ML estimates.

O on the N site (ON) in monoclinic NiBaP3O2N5 (P2_1/c, monoclinic) (Δμ at the growth limit of lowest defect ΔH_f) was studied in ML-r²SCAN with HSE06 band edges (remark: further charges may be stable), where its formation energy with Fermi level in mid gap equals 0.97 eV. A Sc substitutional on Ti (ScTi) in cubic TiMg6O8 (Fm-3m, cubic) (Δμ at the growth limit of lowest defect ΔH_f) was studied in ML-r²SCAN with HSE06 band edges (remark: further charges may be stable), where its formation energy with Fermi level in mid gap equals 0.66 eV. Within ML-r²SCAN+rVV10 with HSE06 band edges, Dy on In's site in InP (F-43m) (in the growth that favours it most) (remark: further charges may be stable) is found to have a formation energy with Fermi level in mid gap of 1.72 eV. Within ML-r²SCAN with HSE06 band edges, Re on W's site in Sc2WO6 (P42/mnm) (in the growth that favours it most) (remark: further charges may be stable) is found to have a formation energy with Fermi level in mid gap of -0.07 eV. Within ML-r²SCAN+rVV10 with HSE06 band edges, H in an interstitial position (H_i) in orthorhombic ZrSm2S5 (Pnma, orthorhombic) (Δμ at the growth limit of lowest defect ΔH_f) (remark: further charges may be stable) is found to have a formation energy with Fermi level in mid gap of 1.28 eV. Within ML-r²SCAN+rVV10 with HSE06 band edges, a Ti substitutional on Nb (TiNb) in cubic NbAg3S4 (P-43m, cubic) (Δμ at the growth limit of lowest defect ΔH_f) (remark: further charges may be stable) is found to have a formation energy with Fermi level in mid gap of 0.10 eV. Within an ML model of the study of a defect (r²SCAN+rVV10, against HSE06's band edges), H in an interstitial position (H_i) in rhombohedral HgBSbSe (R3m, rhombohedral) (remark: further charges may be stable) is found to have a defect's formation energy in mid-gap, under the growth that favours it of 1.38 eV. Interstitial H in ZnBeSe2 (I-42d) (in the growth that favours it most) was studied in ML-r²SCAN with HSE06 band edges (remark: further charges may be stable), where its formation energy with Fermi level in mid gap equals 2.27 eV.